Properties predicted by machine learning for known or invented materials

Crystal  Symmetry  System  Method  Remark  Result
Hf  Im-3m  dilute Mg solute  ML-r²SCAN  -  heat of solution from its element 0.37 eV
amorphous Ge–Te–Se (14 at.% Ge, 78 at.% Te and 8 at.% Se)  -  -  ML-HSE06  a learned potential made the glass  predicted gap without tail states 1.29 eV